Approximate values from a learned model.

We ran ML-r²SCAN on Zr2TaPt (P4/mmm) and found that its estimated band gap is 0.00 eV.

We ran ML-r²SCAN on Ni3PdPt3 (R-3, rhombohedral) and found that its estimated band gap is 0.00 eV.

We ran ML-r²SCAN on FeGa3Ge2Zr3 (P-6, hexagonal) and found that its plasma frequency is 1.97 eV.

When the Ir(001)/Ta-terminated CuAl2-type Ta2B(001) interface is calculated with ML-r²SCAN+rVV10 (remark: this method failed a lab check), the work of separation is 6.59 J/m².